# Properties predicted by machine learning for materials that may not exist (not first-principles results)

At the ML-r2SCAN level, NiFeY₉Ge₄ in P4₂mc shows a plasma energy ħω_p of 1.46 eV. At the ML-HSE06 level, Tl2KPbF6 in I4/m shows an estimated energy band gap of 3.86 eV. At the ML-r2SCAN level, the (03-1) surface of Fe2WSi4 in P1 shows an electron work function of 4.68 eV. According to ML-r2SCAN, the Se impurity in Cu at T = 700 K has a Gibbs free energy of grain boundary segregation of -0.80 eV. At the ML-r2SCAN level, Co₀.₄₉Ta₀.₁₃B₀.₃₈ metallic glass (remark: a learned potential made the glass; the modulus is about 15% above a fully relaxed glass's) shows a modulus of elasticity in tension of 234 GPa. According to ML-r2SCAN, the Pd₃Au₂C(211) surface in P4₃32 has an electron work function of 4.96 eV. According to an ML model of a learned potential, amorphous Al74As26 oxynitride with 12% N has a density of 3.34 g cm⁻³. According to ML-r2SCAN+rVV10 with HSE06 band edges, the CaF₂(110) (fluorite structure)–Bi(0001) interface has an n-type Schottky barrier height of 4.99 eV. According to ML-r2SCAN+rVV10, GaZnSiSb₂As in C2 has a modulus of elasticity in shear of 37.9 GPa. According to ML-r2SCAN+rVV10, the (10-1) surface of CuSbAl2Se6 in C2/m has a valence band maximum below the vacuum level of 5.51 eV. At the ML-r2SCAN+rVV10 level, Cu₃NbPo₄ in Cc shows a bulk modulus of 33.2 GPa. According to ML-r2SCAN, K2H2P2O6·2H2O in P21/c has an estimated energy band gap of 6.05 eV. According to ML-r2SCAN, Be₂FrPS₄ in I-4 (temperature: 300) has an isotope-pure κph at T = 300 K, averaged over directions (BTE, r2SCAN) of 2.80 W m⁻¹ K⁻¹. According to ML-r2SCAN, BeGeAs2 in I-42d has an average linear thermal expansion coefficient at 300 K of 6.2 ×10⁻⁶ K⁻¹. At the ML-r2SCAN+rVV10 level, PdAuMn3 in P3m1 shows an estimated energy band gap of 0.00 eV. At the ML-r2SCAN with hybrid band edges level, a-Al₀.₆Sr₀.₄O₁.₃/GaAs (remark: a learned potential made the glass; this method failed a lab check) shows a conduction band offset Ec(insulator) − Ec(semiconductor) of 2.03 eV. According to an ML model of a dielectric-dependent hybrid + spin-orbit coupling, Ba0.5Ca0.5Hf0.25Sn0.75O3/KTaO3 on KNbO3(001) (remark: this method failed a lab check) has a conduction band offset Ec(second layer) − Ec(first layer) of -1.11 eV. At the ML-r2SCAN with HSE06's shift level, amorphous Te41Co31Hf28 oxide (remark: a learned potential made the glass; this method failed a lab check) shows an estimated Eg (Tauc) of 3.82 eV. According to ML-r2SCAN+rVV10, Sn₇Sc₄Mg₃Sb₆Te₄P₂ in Pm has an estimated energy band gap of 0.00 eV. At the ML-r2SCAN+rVV10 with HSE06 band edges level, a missing Eu atom in Cu₂EuSiS₄ in I-42m (Δμ at the growth limit of lowest defect ΔHf) (remark: further charges may be stable) shows a defect formation energy at mid-gap of 0.30 eV. At the ML model of a dielectric-dependent hybrid + spin-orbit coupling level, a PbHfO₃/KTaO₃ heterostructure on a (001) PbZr₀.₇₅Sn₀.₂₅O₃ substrate (remark: this method failed a lab check) shows a valence band offset Ev(first layer) − Ev(second layer) of 0.66 eV. According to ML-HSE06, the (11-20) surface of CsCuTe4 in P-3 (from the bulk band edges) has a valence band maximum below the vacuum level of 4.52 eV. According to an ML model of a dielectric-dependent hybrid + spin-orbit coupling, a KNbO₃/Ba₀.₅Sr₀.₅HfO₃ heterostructure on a (001) KNbO₃ substrate (remark: this method failed a lab check) has a conduction band offset Ec(second layer) − Ec(first layer) of 2.73 eV. At the ML-r2SCAN level, Ge(110) contacted by NbGa₃ shows an interfacial energy of 1.07 J m-2. At the ML-r2SCAN+U level, HfZnF₆ in R-3 shows a modulus of elasticity in shear of 22.0 GPa. According to ML-r2SCAN+rVV10, Li₂₀RbFr₃Cl₂₄ in P4/mcc has a formation enthalpy of -2.14 eV/atom. At the ML-r2SCAN+rVV10 with HSE06 band edges level, a film of rhombohedral RbHoS₂(10-14) on cubic Si(111) (remark: 4f levels left out) shows a valence band offset Ev(film) − Ev(substrate) of -2.02 eV. At the ML-HSE06 level, the potassium azide(01-12) surface in R-3m (from the bulk band edges) shows a valence band maximum below the vacuum level of 5.56 eV. At the ML-r2SCAN+rVV10 level, a-Ta₀.₆₉Ba₀.₁₆Al₀.₁₅O₂.₁₁ (remark: a learned potential made the glass) shows a formation energy per atom of -3.14 eV/atom. At the ML-HSE06 level, Gd₂BaSe₂S₂ in P4mm shows an estimated energy band gap of 2.01 eV. According to an ML model of a learned potential, a-Si₀.₁₇As₀.₁₁Sb₀.₀₈Te₀.₄₇S₀.₁₇ has a density of 4.32 g cm⁻³. According to ML-r2SCAN+rVV10, Ru(0001) on LaB6(111) (calcium hexaboride structure) (remark: this method failed a lab check) has a work of separation of 3.14 J m-2.